# Predictions of a model fitted to DFT (not first-principles results)

Crystal	Symmetry	Functional	η_max of an ideal 0.5 μm thick solar cell (direct transitions only) [%]
triclinic Ba2Ge2Se3S3	P1	ML-r2SCAN+rVV10 shifted to the HSE06 gap	5.3
monoclinic Tl3USe4	P2/c	ML-r2SCAN shifted to the HSE06 gap	26.7
AgHgSF	P1	ML-r2SCAN shifted to the HSE06 gap	10.2
orthorhombic Rb3VF8	Cmc21	ML-r2SCAN+U shifted to the HSE06 gap	5.6
orthorhombic Rb2NaSr3InBi3P	Ibam	ML-r2SCAN+rVV10 shifted to the HSE06 gap	25.8
triclinic KAgI6	P-1	ML-r2SCAN+rVV10 shifted to the HSE06 gap	20.2
orthorhombic CoSbO4	Cmmm	ML-r2SCAN+U shifted to the HSE06 gap	1.5
cubic Eu2WMoO6	Fm-3m	ML-r2SCAN+U shifted to the HSE06 gap	22.1